Learned estimates of DFT results for real and hypothetical materials (not simulated directly).

ML-r²SCAN run on HfSi (space group Pnma), (100) surface finished: WF = 3.35 eV
ML-r²SCAN run on titanium tantalum phosphide (Ti7TaP8) (space group Pmma), Ta–Ti antisite pair, charge: 0 finished: total energy change on exchanging the positions of two nearby atoms = 0.03 eV
ML-r²SCAN+rVV10 with HSE06 band edges run on P63/mmc WSe2(0001) on P63/mmc MoTe2(0001), fit 2 finished: valence band offset Ev(WSe2) − Ev(MoTe2) = 0.01 eV
ML-r²SCAN+rVV10 run on monoclinic Cu2SnS3(010)/orthorhombic YF3(101) (remark: this method failed a lab check) finished: work of separation (WoS) = 0.53 J m⁻²
ML-r²SCAN run on amorphous Mg69La23Si8 oxide (remark: a learned potential made the glass) finished: formation energy E_f = -3.02 eV atom⁻¹
ML-r²SCAN run on non-crystalline In22Ge11Se67 (remark: a learned potential made the glass) finished: static k value = 14.2
ML-r²SCAN run on LiP3H2 (space group Cc) finished: effective mass of holes = 1.07 mₑ
ML-r²SCAN run on TaZrCu4 (space group F-43m), (111) surface finished: surface energy per unit area = 2.00 J m⁻²
an ML model of the study of a defect (r²SCAN, against HSE06's band edges, with one trapped carrier's self-interaction removed) run on Cu2CdSiS4 (space group I-42m), nitrogen atom occupying a sulfur lattice site (N_S) (remark: further charges may be stable) finished: E_f(defect) at EF = (EV + EC)/2 for the most favorable chemical potentials = 2.25 eV
ML-r²SCAN run on CrPt2Al4 (space group R-3m) finished: elastic shear modulus = 77 GPa
ML-r²SCAN run on Si3B2N6 (space group I-43m) finished: effective mass of holes = 1.87 mₑ
ML-r²SCAN and r²SCAN+rVV10 run on AsS2Cl2 (space group C2/m) finished: static k value = 8.0
ML-r²SCAN run on Y7Cu16TaO32 (space group C2) finished: effective mass of holes = 9.4 mₑ
ML-r²SCAN with HSE06 band edges run on YSe/diamond(111) (remark: this method failed a lab check) finished: electron injection barrier = 4.19 eV
ML-r²SCAN run on Lu3Au deposited on a-SiO2 (remark: a learned potential made the glass) finished: W_sep (unrelaxed) = 3.07 J m⁻²
ML-r²SCAN+rVV10 with HSE06 band edges run on monolayer MoSi2N4 contacted by Td-WTe2 (remark: this method failed a lab check) finished: electron injection barrier = 0.95 eV
ML-r²SCAN with HSE06 band edges run on TaNi2Ga on Si(001) (remark: this method failed a lab check) finished: electron injection barrier = 0.47 eV
ML-r²SCAN run on intermetallic La4MgAuZn2 (space group R-3m) finished: free-carrier plasma frequency = 3.13 eV
ML-r²SCAN+rVV10 run on barium yttrium gallium telluride (Ba2YGaTe5) (space group Cmc21) finished: ΔEf = -1.55 eV atom⁻¹
ML-r²SCAN run on Pb3Ca deposited on a-HfO2 (remark: a learned potential made the glass) finished: W_sep (unrelaxed) = 1.59 J m⁻²
ML-r²SCAN+rVV10 with HSE06 band edges run on P63/mmc Zr(0001) on P213 ZrOS(110) (remark: this method failed a lab check) finished: electron injection barrier = 0.56 eV
ML-r²SCAN+rVV10 run on orthorhombic PrScO3(101)/tetragonal TiAl3(101) (remark: this method failed a lab check) finished: work of separation (WoS) = 2.13 J m⁻²
ML-r²SCAN run on Sr5PbTe6 (space group C2/m), (11-2) surface finished: DFT-r2SCAN adsorption energy of atomic oxygen = 1.21 eV
ML-r²SCAN run on Al8Ga (space group R-3), (3-2-12) surface finished: surface energy per unit area = 0.90 J m⁻²